orthorhombic lanthanum oxyfluoride (LaOF) in Pnma, fluorine interstitial (F_i), optimal growth conditions for forming the defect; ML-r2SCAN+rVV10 with HSE06 band edges (remark: further charges may be stable); defect formation energy at mid-gap: -0.3 eV
monoclinic Zn3O2Se in Cc, selenium interstitial (Se_i), optimal growth conditions for forming the defect; ML-r2SCAN+rVV10 with HSE06 band edges (remark: further charges may be stable); defect formation energy at mid-gap: 3.3 eV
triclinic Zn4InAsSe4 in P1, copper substituting for zinc (Cu_Zn); an ML model of the study of a defect (r2SCAN+rVV10, against HSE06's band edges, with one trapped carrier's self-interaction removed) (remark: further charges may be stable); formation energy of the defect with the Fermi level at mid-gap, under growth conditions that favour it: 0.4 eV
tetragonal cadmium orthosilicate (Cd2SiO4) in I-42d, platinum substituting for silicon (Pt_Si); an ML model of the study of a defect (r2SCAN, against HSE06's band edges) (remark: further charges may be stable); formation energy of the defect with the Fermi level at mid-gap, under growth conditions that favour it: 3.7 eV
InGa3Ag4S8 in Cm, Tb on Ag's site, in the growth that favours it most; ML-r2SCAN with HSE06 band edges (remark: further charges may be stable); defect formation energy at mid-gap: 1.6 eV
tetragonal ordered Ba0.2Ca0.8S in I4/mmm, sulfur interstitial (S_i), optimal growth conditions for forming the defect; ML-r2SCAN with HSE06 band edges (remark: further charges may be stable); defect formation energy at mid-gap: 1.4 eV
rhombohedral copper vanadium oxide (CuVO3) in R-3, chlorine substituting for oxygen (Cl_O), optimal growth conditions for forming the defect; ML-r2SCAN with HSE06 band edges (remark: further charges may be stable); defect formation energy at mid-gap: 1.9 eV
LiAgFe2S4 in Pc, interstitial Fe, in the growth that favours it most; ML-r2SCAN with HSE06 band edges (remark: further charges may be stable); defect formation energy at mid-gap: 1.5 eV
Sr3SnO in Pnma, Sn on O's site, in the growth that favours it most; ML-r2SCAN+rVV10 with HSE06 band edges (remark: further charges may be stable); defect formation energy at mid-gap: 4.1 eV
ZnMnS2 in Pna21, Zn vacancy, in the growth that favours it most; ML-r2SCAN+rVV10 with HSE06 band edges (remark: further charges may be stable); defect formation energy at mid-gap: 1.0 eV
CuIn3P2Te2 in P-4m2, Sn on In's site, in the growth that favours it most; ML-r2SCAN+rVV10 with HSE06 band edges (remark: further charges may be stable); defect formation energy at mid-gap: 0.5 eV
orthorhombic Cd2GeAs4 in Pnma, interstitial argon atom (Ar_i); an ML model of the study of a defect (r2SCAN, against HSE06's band edges) (remark: further charges may be stable); formation energy of the defect with the Fermi level at mid-gap, under growth conditions that favour it: 2.8 eV
tetragonal ordered BeGe0.5Si0.5P2 in I-4, germanium interstitial (Ge_i), optimal growth conditions for forming the defect; ML-r2SCAN with HSE06 band edges (remark: further charges may be stable); defect formation energy at mid-gap: 4.1 eV
MgIn2O4 in P4122, interstitial Mg, in the growth that favours it most; ML-r2SCAN with HSE06 band edges (remark: further charges may be stable); defect formation energy at mid-gap: -0.5 eV
cubic indium antimonide (InSb) in F-43m, interstitial phosphorus atom (P_i); an ML model of the study of a defect (r2SCAN, against HSE06's band edges) (remark: further charges may be stable); formation energy of the defect with the Fermi level at mid-gap, under growth conditions that favour it: 2.6 eV
NaZnPO4 in P21/c, F on O's site, in the growth that favours it most; ML-r2SCAN with HSE06 band edges (remark: further charges may be stable); defect formation energy at mid-gap: 0.8 eV
Al1 Cu1 Se4 Sn1 in I$\bar{4}$, Pr substituting for Cu, growth conditions most conducive to defect formation; ML-r2SCAN+rVV10 with HSE06 band edges (remark: further charges may be stable); defect formation energy at mid-gap: 2.8 eV
tetragonal ordered MgSn0.5Ge0.5P2 in I-4, interstitial silicon atom (Si_i), optimal growth conditions for forming the defect; ML-r2SCAN with HSE06 band edges (remark: further charges may be stable); defect formation energy at mid-gap: 3.5 eV
monoclinic AsS2 in P21, carbon substituting for sulfur (C_S); an ML model of the study of a defect (r2SCAN+rVV10, against HSE06's band edges) (remark: further charges may be stable); formation energy of the defect with the Fermi level at mid-gap, under growth conditions that favour it: 2.8 eV
BaMgTe2 in Pnma, interstitial Ba, in the growth that favours it most; ML-r2SCAN+rVV10 with HSE06 band edges (remark: further charges may be stable); defect formation energy at mid-gap: 3.0 eV
tetragonal ordered SiTe1.25Se0.75 in I-4c2, germanium substituting for tellurium (Ge_Te); an ML model of the study of a defect (r2SCAN, against HSE06's band edges) (remark: further charges may be stable); formation energy of the defect with the Fermi level at mid-gap, under growth conditions that favour it: 1.7 eV
orthorhombic titanium dioxide (TiO2) in Pbca, interstitial hydrogen atom (H_i); an ML model of the study of a defect (r2SCAN, against HSE06's band edges) (remark: further charges may be stable); formation energy of the defect with the Fermi level at mid-gap, under growth conditions that favour it: -0.4 eV
ScSb3Te6 in R-3m, S on Sb's site; an ML model of the study of a defect (r2SCAN+rVV10, against HSE06's band edges) (remark: further charges may be stable); formation energy of the defect with the Fermi level at mid-gap, under growth conditions that favour it: 1.4 eV
orthorhombic calcium thiogallate (CaGa2S4) in Fddd, gadolinium substituting for calcium (Gd_Ca), optimal growth conditions for forming the defect; ML-r2SCAN with HSE06 band edges (remark: further charges may be stable); defect formation energy at mid-gap: -0.1 eV